Approximate values from a learned model for materials that may not exist (not calculations):

According to ML-r2SCAN+rVV10, La7BBi2N2 (I4/mmm, No. 139) has a position of the reflectivity dip of 593 nm. According to ML-DFT (r2SCAN), Y2ScAg (P4/mmm, No. 123) has a spectral width of the hyperbolic regime of 0.00 eV. At the ML-DFT (r2SCAN) level, Ti3Zn4Sn2W2O20 (Pbcn) shows a predicted hydrostatic deformation potential of the lowest direct gap (dE/d ln V) of 0.0 eV. According to ML-r2SCAN+rVV10, Yb(110) [Fm-3m] on Cs2GeF6(110) [Fm-3m] has a dipole potential step across the interface of 0.9 eV. At the ML-DFT (r2SCAN) level, AlZr4Ru5 (Pm) shows a lightness in the CIE L*a*b* color space of 77. At the ML-r2SCAN+U level, CuNi2(PO4)2 (010) (P21/c, No. 14) shows a direction-averaged surface stress (tensile positive) of 0.8 N/m. At the ML-r2SCAN+rVV10 with HSE06 band edges level, a film of CdO(100) [Fm-3m] on InGaO3(11-20) [P63/mmc] shows a ΔEc (CdO relative to InGaO3) of -2.0 eV. According to ML-hybrid DFT (HSE06), SrB7Ti6O24 (P1, No. 1) has a predicted band gap including spin-orbit coupling of 0.8 eV. According to ML-DFT (r2SCAN), Al28Ga21SnAu12 (I4/mmm, No. 139) has a spectral width of the hyperbolic regime of 0.00 eV. At the ML-DFT (r2SCAN) level, AuCd-type NbPt (001) shows a direction-averaged surface stress (tensile positive) of 2.0 N/m. At the ML-DFT (r2SCAN) level, GdBi2S4I (P4/mmm, No. 123) shows an electron effective mass along the c axis of 0.7 m0. At the ML-DFT (r2SCAN) level, ScPd2Zn2Ga2 (C2/m, No. 12) shows an Im ε_inter at ħω = 5 eV of 8.0. At the ML-DFT (r2SCAN) level, Mn2Lu4GaGe (R-3m, No. 166) shows an Im ε_inter at ħω = 0.75 eV of 31. According to ML-DFT (r2SCAN), Ag2GaSbSe4 (Pmn21, No. 31) has an electron DOS effective mass of 0.8 m0. According to ML-DFT (r2SCAN), Mg3PtIn3 (P63/mmc, No. 194) has a dip reflectance of 71 %. At the ML-DFT (r2SCAN) level, ZrPtAg (I4mm, No. 107) shows an Im ε_inter at ħω = 1.5 eV of 16. According to ML-DFT (r2SCAN), Sc2HfO5 (111) (Cmcm, No. 63) has a predicted E_gap at the surface of 4.4 eV. At the ML-r2SCAN shifted to the HSE06 gap level, PbCu2SnS4 (P4/mmm, No. 123) shows a maximum theoretical PV efficiency for a 0.5-micrometer-thick absorber (direct absorption only) of 17 %. At the ML-r2SCAN with HSE06's shift level, non-crystalline Zr0.84Si0.16OxNy (N/(N+O) = 0.4) (remark: a learned potential made the glass; this method failed a lab check) shows a n at 633 nm of 2.42. According to ML-DFT (r2SCAN), Ba2Y(CO3)3F (P21/m) has a n of 1.7. According to ML-r2SCAN with HSE06 band edges, Ir on N's site in BeAl2SiN4 (I-42m) (in the growth that favours it most) (remark: further charges may be stable) has a defect formation energy of the 0 charge state for EF at the valence band edge of 5.3 eV. At the ML-DFT (r2SCAN) level, ZrPdP (P-6m2) shows a g(EF) of 0.61 per eV per atom. At the ML-r2SCAN+U level, sodium orthotantalate (Fmmm, No. 69) shows a phonon free energy Fph(600 K) of -63 meV/atom. At the ML-r2SCAN shifted to the HSE06 gap level, Tl4ZrTi2O8 (C2/m) shows a refractive index for 589 nm light polarised parallel to the c-axis of 2.4. At the ML-DFT (r2SCAN) level, Ba13O2 (P-1, No. 2) shows a K/G of 1.7. According to ML-DFT (r2SCAN), Ti2CoRhBi2 (Pm) has a highest Γ-point LO phonon wavenumber of 286 cm^-1. At the ML-r2SCAN+rVV10 level, MoSi2(001) [I4/mmm] on MgTe(10-10) [P63mc] shows a shortest film–substrate distance of 2.6 Å. At the ML-DFT (r2SCAN) level, La2Cu3InMn4 (Pmc21) shows an energy of the lowest-lying plasmon of 13 eV. At the ML-DFT (r2SCAN) level, Ti3V2Al3 (Immm, No. 71) shows an elastic constant C12 of 115 GPa. At the ML-r2SCAN+rVV10 level, Cs2RbGdI6 (Fm-3m, No. 225) shows a predicted minimum vertical gap between the valence and conduction bands of 3.0 eV. According to ML-DFT (r2SCAN), Tm4Hf2Pt3 (P-3m1) has an Im ε_inter at ħω = 0.5 eV of 57. At the ML-DFT (r2SCAN) level, PdPtAgSn (F-43m, No. 216) shows a Poisson's ratio (μ) of 0.44.